Estimated by a model fitted to DFT

Formula & Symmetry & Case & Theory & Remark & Result \\
\hline
monoclinic gallium(III) oxide & - & boron-nitrogen pair ($\mathrm{B_{Ga}}$–$\mathrm{N_{i}}$) & ML-predicted HSE06 & - & E$_b$ (energy cost of separating the pair) for Fermi energy at the conduction band edge 0.78 eV \\
ZnTe & F-43m & Sn on Zn's site next to Ti on Zn's site & surrogate HSE06 & - & E$_b$ (energy cost of separating the pair) for $\mathrm{Sn_{Zn}}^{0}$ + $\mathrm{Ti_{Zn}}^{-}$ -> ($\mathrm{Sn_{Zn}}$–$\mathrm{Ti_{Zn}}$)$^{-}$ 0.11 eV \\
ZnSe (zinc(II) selenide) & - & cadmium-hydrogen pair ($\mathrm{Cd_{Zn}}$–$\mathrm{H_{i}}$) & ML-HSE06 & - & E$_b$ (energy cost of separating the pair) for neutral defects 0.1 eV \\
4H-silicon carbide & P6$_3$mc, no. 186 & copper–vacancy pair moving on the silicon sublattice, -2 charge state & ML-predicted HSE06 & - & migration barrier 3.25 eV \\
GaAs (gallium(III) arsenide) & - & migration of the sulfur interstitial, -2 charge state & estimated r²SCAN & - & migration barrier 1.08 eV \\
ordered Hf$_{0.5}$Zr$_{0.5}$O$_2$ & Pc, no. 7 & carbon-tungsten pair ($\mathrm{C_{Hf}}$–$\mathrm{W_{Hf}}$), alloy in an ordered configuration & ML-predicted HSE06 & shallow levels aren't counted & trap depth E$_c$ − E$_t$ (7-/6-) 0.02 eV \\
α-quartz SiO2 & P3221 & interstitial H next to interstitial N & ML-HSE06 & shallow levels aren't counted & trap level E$_t$ − E$_v$ (0/+) 1.51 eV \\
GeO2 & P42/mnm & Mn migration by the interstitial mechanism, rutile, charge +2 & ML-estimated r²SCAN & - & migration barrier 0.5 eV \\